Surrogate-model predictions

| crystal | system | method | result |
|---|---|---|---|
| zircon-type hafnium(IV) silicate | nearest-neighbor K(Hf)–Ba(Hf) pair | estimated hybrid DFT (HSE06) | pair binding energy for Ba(Hf)′′ + K(Hf)′′ -> (Ba(Hf)-K(Hf))′′′′ (positive if bound) -0.5 eV |
| gallium monophosphide | interstitial palladium diffusion, 2+ charge state | ML-hybrid DFT (HSE06) | migration barrier 0.86 eV |